Task: estimate the ML-r2SCAN meta-GGA result for the (101) surface of Ag2BeSiSe4 (space group I-4, no. 82).
Answer: filled surface states above valence top 0.328 eV

Q: What does ML-r2SCAN meta-GGA give for the (01-12) surface of gallium phosphate (GaPO4) (space group P3_121, no. 152)?
A: The filled surface states above valence top is 0.537 eV.

Task: estimate the ML-r2SCAN+U result for the (100) surface of SrFe3O(AsO4)3 (space group P2_1/m, no. 11).
Answer: filled surface states above valence top 0.461 eV

Q: What does ML-r2SCAN meta-GGA give for the (21-30) surface of LiPdIrF6 (space group P-31c, no. 163)?
A: The filled surface states above valence top is 0.215 eV.

Task: estimate the ML-r2SCAN meta-GGA result for the (010) surface of Sr2LaSb3O11 (space group Immm, no. 71).
Answer: filled surface states above valence top 0.68 eV

Task: estimate the ML-r2SCAN+rVV10 result for the (110) surface of K3BAs2 (space group C2/c, no. 15).
Answer: filled surface states above valence top 0.135 eV

Task: estimate the ML-r2SCAN meta-GGA result for the (010) surface of aluminum niobate (AlNbO4) (space group Pbcn, no. 60).
Answer: filled surface states above valence top 0.144 eV

Q: What does ML-r2SCAN meta-GGA give for the (31-1) surface of La2Sn4W2O13 (space group C2/m, no. 12)?
A: The filled surface states above valence top is 0.180 eV.

Q: What does ML-r2SCAN meta-GGA give for the (10-11) surface of PrNdF6 (space group P321, no. 150)?
A: The filled surface states above valence top is 0.507 eV.

Task: estimate the ML-r2SCAN+rVV10 result for the (100) surface of Sr3AsI3 (space group I4_132, no. 214).
Answer: filled surface states above valence top 0.203 eV

Task: estimate the ML-r2SCAN meta-GGA result for the (001) surface of Ba2RhNbO6 (space group P-1).
Answer: filled surface states above valence top 0.171 eV

Task: estimate the ML-r2SCAN meta-GGA result for the (10-11) surface of Rb3Nb3O6(AlO3)2 (space group P-62m, no. 189).
Answer: filled surface states above valence top 0.457 eV

Task: estimate the ML-r2SCAN meta-GGA result for the (010) surface of Rb2Zn3O4 (space group Ibam, no. 72).
Answer: filled surface states above valence top 0.310 eV

Task: estimate the ML-r2SCAN meta-GGA result for the (01-11) surface of Tl2IrF6 (space group P-3m1, no. 164).
Answer: filled surface states above valence top 0.138 eV

Task: estimate the ML-r2SCAN meta-GGA result for the (01-18) surface of CaCTe3 (space group R-3c).
Answer: filled surface states above valence top 0.241 eV

Q: What does ML-r2SCAN meta-GGA give for the (100) surface of SrGe4O4 (space group I4/mcm, no. 140)?
A: The filled surface states above valence top is 0.198 eV.

Q: What does ML-r2SCAN meta-GGA give for the (010) surface of Te2Pb3Se4O15 (space group C2/c, no. 15)?
A: The filled surface states above valence top is 0.189 eV.

Q: What does ML-r2SCAN meta-GGA give for the (110) surface of manganese silicon phosphide (MnSiP2) (space group Pna2_1, no. 33)?
A: The filled surface states above valence top is 0.370 eV.

Q: What does ML-r2SCAN meta-GGA give for the (100) surface of La2SnO5 (space group P2_1/c, no. 14)?
A: The filled surface states above valence top is 0.241 eV.

Task: estimate the ML-r2SCAN+U+rVV10 result for the (10-10) surface of Ni(SH)2 (space group P-3m1).
Answer: filled surface states above valence top 0.135 eV

Task: estimate the ML-r2SCAN meta-GGA result for the (010) surface of V4Sn2Sb2Pd4O21 (space group P2_1/c, no. 14).
Answer: filled surface states above valence top 0.200 eV

Task: estimate the ML-r2SCAN+rVV10 result for the (100) surface of SrCu2Te2 (space group Pnma, no. 62).
Answer: filled surface states above valence top 0.318 eV

Q: What does ML-r2SCAN+U give for the (001) surface of Bi2ZnO5 (space group Pbca, no. 61)?
A: The filled surface states above valence top is 0.245 eV.

Task: estimate the ML-r2SCAN meta-GGA result for the (001) surface of CsLiSrP2O7 (space group P2_1/c, no. 14).
Answer: filled surface states above valence top 0.306 eV